Estimates, from a fitted model

Keep in mind that the ML-estimated C12 of PbMg₀.₀₇Nb₀.₉₃O₃ is 79 GPa.